Approximate values: calculated results with some random noise added.

For V_Zn–V_Zn in zinc oxide (remark: the host may rearrange around v_Zn–v_Zn(-1)), the metastable E_CBM - E(-/2-) expected from approximate HSE06 hybrid DFT is about 0.79 eV.
System: V_O–V_O in wurtzite beryllium oxide (P63mc, no. 186) (remark: v_O–v_O(-4) may not be converged); functional: approximate HSE06 hybrid DFT; metastable E_CBM - E(3-/4-): about 1.1 eV.
The predicted metastable E_CBM - E(4-/5-) for Si_Hf–W_Hf in monoclinic ordered Hf0.5Zr0.5O2 (Pc, no. 7, alloy with ordered site occupancy), using approximate HSE06 hybrid DFT, is 0.36 eV.
Next is F_O–Si_Sc in cubic scandia, where approximate HSE06 hybrid DFT puts the metastable E_CBM - E(2+/+) at about 0.4 eV.
In approximate HSE06 hybrid DFT, the metastable E_CBM - E(-/2-) associated with N on O's site next to interstitial H in HfSiO4 (I41/amd) (remark: N_O–H_i(-2) is lower with its parts further apart) is about 2.48 eV.
For Ti_Hf–O_i in orthorhombic hafnia (Pca21, no. 29), the approximate HSE06 hybrid DFT metastable E_CBM - E(4-/5-) is about -0.09 eV.
Property: metastable E_CBM - E(2+/+); system: N_O–F_i in monoclinic zirconium dioxide (remark: N_O–F_i can rearrange into a lower defect); approximate HSE06 hybrid DFT value: 2.44 eV.
Based on approximate HSE06 hybrid DFT, the metastable E_CBM - E(2+/+) for B on Si's site next to a vacancy of N in β-Si3N4 (P63/m) is estimated at 4.3 eV.
For reference, the approximate HSE06 hybrid DFT metastable E_CBM - E(+/0) for V_O–H_i in cubic yttria (remark: the atom fills the vacancy) is about 0.0 eV.
For reference, the approximate HSE06 hybrid DFT metastable E_CBM - E(2-/3-) for F_O–V_Ti in rutile (titanium dioxide) (remark: sensitive to the host's soft mode; F_O–v_Ti can rearrange into a lower defect) is about 2.46 eV.
Property: metastable E_CBM - E(2-/3-); system: C on Si's site next to a vacancy of Si in β-Si3N4 (P63/m) (remark: the host may rearrange around C_Si–v_Si(-2); C_Si–v_Si can rearrange into a lower defect); approximate HSE06 hybrid DFT value: about 1.96 eV.
The metastable E_CBM - E(-/2-) that approximate HSE06 hybrid DFT assigns to C on Al's site next to Cl on O's site in alpha-Al2O3 (R-3c) (remark: C_Al–Cl_O(-2) can rearrange into a lower defect; C_Al–Cl_O(-2) has rearranged away from the named sites; C_Al–Cl_O can rearrange into a lower defect) is 3.12 eV.
The metastable E_CBM - E(2+/+) obtained with approximate HSE06 hybrid DFT for Al on Zn's site next to a vacancy of O in wurtzite ZnO (P63mc) is 1.5 eV.
Estimated metastable E_CBM - E(0/-) for a vacancy of Zn next to interstitial H in zinc-blende ZnS (F-43m) (approximate HSE06 hybrid DFT): about 3.45 eV.
